Values estimated by a neural network for real and hypothetical materials (not calculations).

## Fm-3m SnTe(100) on Fm-3m TaN(100)
ML-r2SCAN+rVV10 results
remark: this method failed a lab check
work of separation: 1.0 J/m2

## a-Co0.82P0.11Zr0.07
ML-r²SCAN results
remark: a learned potential made the glass
formation energy per atom: -0.1 eV/atom

## a-Fe0.47Zr0.23Si0.21Co0.09
ML-r²SCAN results
remark: a learned potential made the glass
density (d): 6.8 g cm⁻³

## PtO2(100) on top of CaF2(111)
ML-r2SCAN+rVV10 with HSE06 band edges results
valence band lineup (PtO2 measured from CaF2): 3.0 eV

## LuCrSb3 in No. 57, (100) slab
ML-r2SCAN+rVV10 results
electron work function: 4.5 eV

## monoclinic Al2O3(100) on top of SrMg2N2(0001)
ML-r2SCAN+rVV10 with HSE06 band edges results
valence band lineup (Al2O3 measured from SrMg2N2): -3.2 eV

## PbMn2SnO8 in No. 65
ML-PBEsol+U results
low-frequency dielectric constant: 21

## Cmcm BaZnOS(010) on Pnma LaAsTe(001)
ML-r2SCAN+rVV10 results
remark: this method failed a lab check
work of separation: 0.6 J/m2

## non-crystalline Ge0.49Se0.32As0.19
ML-r2SCAN+rVV10 results
remark: a learned potential made the glass
formation energy per atom: 0.0 eV/atom

## InGaN2(100) [wurtzite (11-20)] on top of SrTiO3(100)
ML-r2SCAN+rVV10 with HSE06 band edges results
valence band lineup (InGaN2 measured from SrTiO3): 1.1 eV

## interface of InSb with Ga0.5625Al0.4375Sb, pseudomorphic on GaSb(001)
ML-HSE06 with spin–orbit coupling results
remark: this method failed a lab check
conduction band lineup (Al0.4375Ga0.5625Sb measured from InSb): 0.5 eV

## Nb2AgC in No. 164, (0001) slab
ML-r²SCAN results
surface energy γ: 0.9 J/m2

## interface between NiSi and H-terminated diamond(100)
ML-r2SCAN with HSE06 band edges results
remark: this method failed a lab check
Schottky barrier Φn: 4.9 eV

## strontium oxide (SrO) in No. 225, lithium at the strontium position, at the allowed chemical potentials that minimize its formation energy
ML-r2SCAN with HSE06 band edges results
remark: further charges may be stable
formation energy with the Fermi level at midgap: 0.4 eV

## KAg3HfTe4 in No. 215, (100) slab
ML-r²SCAN results
surface energy γ: 0.2 J/m2

## interface of KNb0.75Ta0.25O3 with SrTi0.75Hf0.25O3, pseudomorphic on K0.5Na0.5Ta0.25Nb0.75O3(001)
an ML model of a dielectric-dependent hybrid with spin–orbit coupling results
remark: this method failed a lab check
conduction band lineup (SrHf0.25Ti0.75O3 measured from KTa0.25Nb0.75O3): 0.7 eV

## Ca4V3Cu3SbPd in No. 8
ML-r²SCAN results
electrical resistivity at 300 K: 105 μΩ·cm

## Rh(111) on Ta-ended Ta2B(001) (CuAl2 structure)
ML-r2SCAN+rVV10 results
remark: this method failed a lab check
work of separation: 6.1 J/m2

## InAs–Al2Hf2O7 interface
ML-r2SCAN with hybrid band edges results
remark: a learned potential made the glass; this method failed a lab check
electron injection barrier: 3.6 eV

## Mg3Cd3Bi4Se12 in P4, Se on Cd's site, in the growth that favours it most
ML-r2SCAN with HSE06 band edges results
remark: further charges may be stable
formation energy with the Fermi level at midgap: 1.1 eV

## HfGaAlGe in No. 119, (100) slab
ML-r²SCAN results
surface energy γ: 1.0 J/m2

## GePb7SeO7 in No. 187
ML-r2SCAN+U results
estimated bandgap energy: 1.5 eV

## Na4NiAgSb2 in No. 51, neutral silver vacancy, silver-rich environment
ML-r2SCAN+rVV10 results
energy of formation: 0.6 eV

## amorphous Zr56Hf31Si11La2 oxynitride with 34% N
ML-r2SCAN+rVV10 results
remark: a learned potential made the glass
formation energy per atom: -2.9 eV/atom

## HInGe2O6 in No. 15, (11-1) slab, from the bulk band edges
ML-r²SCAN results
E_vac − E_VBM: 8.4 eV

## BePt4S5 in P42/m
ML-r²SCAN results
K0: 133 GPa

## MgGaInSiAs4 in No. 7, (110) slab
ML-r²SCAN results
surface energy γ: 0.6 J/m2

## LiMo2O6 in No. 136, O_i diffusion, path: the easiest
ML-r2SCAN on a learned potential's paths results
barrier height for migration: 0.6 eV

## P4/mmm FeNi(100) on P63/mmc MoS2(0001)
ML-r2SCAN+rVV10 results
remark: this method failed a lab check
work of separation: 1.5 J/m2

## LuCuO2 in No. 194, (10-10) slab, from the bulk band edges
ML-r²SCAN results
E_vac − E_VBM: 5.1 eV

## interface of La0.5Y0.5Al0.25Ga0.75O3 with Ba0.5Sr0.5Zr0.75Sn0.25O3, pseudomorphic on K0.5Ag0.5NbO3(001)
an ML model of a dielectric-dependent hybrid with spin–orbit coupling results
remark: this method failed a lab check
valence band lineup (La0.5Y0.5Al0.25Ga0.75O3 measured from Ba0.5Sr0.5Zr0.75Sn0.25O3): 0.5 eV

## YTaRhIrSb2 in No. 24
ML-r²SCAN results
remark: without LO-TO splitting
highest Γ-point phonon frequency: 232 cm-1